* Rb₆SbO₅Cl in F4̄3m: ML-DFT-r2SCAN r2SCAN gap without SOC 1.64 eV
* C₆H₆As₂N₂O in P1̄: ML-DFT-r2SCAN r2SCAN gap without SOC 2.74 eV
* Mg₃Co₂H₁₂ in P4̄m2: ML-DFT-r2SCAN r2SCAN gap without SOC 2.70 eV
* Rb₂TlAl₃F₁₂ in R3̄m: ML-DFT-r2SCAN r2SCAN gap without SOC 5.99 eV
* Li2PdSe2 in Cmc21: ML-DFT-r2SCAN r2SCAN gap without SOC 0.92 eV
* C₁₅H₁₃BrN₂ in P1̄: ML-DFT-r2SCAN r2SCAN gap without SOC 3.07 eV
* Rb₃ScBr₆ in P4₂/m: ML-DFT-r2SCAN r2SCAN gap without SOC 3.72 eV
* B17H17ClO3 in P-1: ML-DFT-r2SCAN r2SCAN gap without SOC 4.65 eV